These calculated values have been blurred a little, so none is exact

wurtzite AlN, Si_Al substitutional defect next to Li occupying one Al site
functional: approximate HSE06
neutral binding energy: 5.4 eV